## Y₄As₃Te(010) surface (Cmmm)
ML-r2SCAN results
adsorption energy of H by r2SCAN: 0.44 eV